Values estimated by a neural network for real and hypothetical materials (not calculations)

Calculations on the (120) tetragonal intermetallic Ba2Sr2Dy3Rh4 surface (No. 82) with ML-r2SCAN yield an Ead of O using r²SCAN of -2.5 eV. Calculations on the (001) orthorhombic B3Mn6Sb2Zn2 surface (No. 59) with ML-RPBE yield a DFT-RPBE adsorption energy E_ads of Cl of -0.7 eV. With an ML model of the study of adsorption in HSE06 (starting from r2SCAN's structures), we obtain for the (100) cubic intermetallic LiRh2Al surface (No. 225) an energy of hydrogen adsorption with the Heyd–Scuseria–Ernzerhof (HSE06) functional of -0.9 eV. With ML-RPBE, we obtain for the (100) face of orthorhombic lanthanum rhodium silicide (LaRh2Si) (No. 62) a DFT-RPBE OH adsorption energy of -1.2 eV. Calculations on the (10-10) face of hexagonal tantalum zinc germanide (Ta2Zn3Ge) (No. 194) with ML-BEEF-vdW, on RPBE's structures yield a BEEF-vdW-computed energy of adsorption for CO of -2.0 eV. With ML-BEEF-vdW, on RPBE's structures, we obtain for the (100) tetragonal intermetallic Pt12Mn5 surface (No. 85) a ΔE_ads of H* (DFT, BEEF-vdW) of -0.4 eV. With an ML model of the study of adsorption in HSE06 (starting from r2SCAN's structures), we obtain for the (0001) rhombohedral Bi2S2Te surface (No. 166) an energy of hydrogen adsorption with the Heyd–Scuseria–Ernzerhof (HSE06) functional of 0.9 eV. With an ML model of the study of adsorption in HSE06 (starting from r2SCAN+rVV10's structures), we obtain for the (0001) rhombohedral B2C2CrMoTi surface (No. 166) an adsorption energy E_ads of CO calculated with the HSE06 hybrid functional of -1.9 eV.